Rough figures, taken from calculations and perturbed at random.

As for F as an interstitial at the interface of Si0.5Ge0.5 on Si(110) (1.19×10¹⁴ per cm²) (remark: the alloy is an ordered stand-in), the E_seg (from bulk Si) with approximate r²SCAN comes out at 0.0 eV.
For a system consisting of the vacancy-Si pair (V_O–Si_Zr) in monoclinic O2Zr (P21/c), the approximate HSE transition level ε(0/+2) measured down from the CBM is 1.3 eV.
In the approximate HSE description of the O-Li pair (O_i–Li_i) in Si, the pair binding energy for E_F at the VBM (energy cost of separating the pair) is 0.37 eV.
Note that the approximate HSE transition level ε(−2/0) measured from the VBM for C on N's site next to O on N's site in BN (F-43m) (remark: at or just beyond a band edge in HSE06) is about 5.82 eV.
We consider the Si-In pair (Si_Zn–In_Zn) in zinc oxide (ZnO), for which the approximate r²SCAN lowest energy found at a separation of 4.56 Å relative to the nearest-neighbor pair (charge state +3) is about -0.28 eV.
The approximate r²SCAN+rVV10 with HSE06 band edges prediction for the conduction band lineup (NaErS2 measured from AgCuS) of R-3m NaErS2(10-14) deposited on Cmcm AgCuS(010) (remark: 4f levels left out) is 2.79 eV.
Approximate PBE0 acceptor ionization energy (−1/0) for the Ti-Ca pair (Ti_Al–Ca_Al) in α-Al2O3: about 5.12 eV.
The predicted transition level ε(−4/−2) measured from the VBM for interstitial O next to interstitial O in monoclinic HfO2 (P21/c) (remark: O_i–O_i(-4) may not be converged), using approximate HSE, is 3.23 eV.
Approximate r²SCAN solute–vacancy binding energy E_b (E_b > 0 for attraction) for Ti migration by the vacancy mechanism in Mo (Im-3m, bcc, on Mo's site, paired with a vacancy of Mo): -0.1 eV.
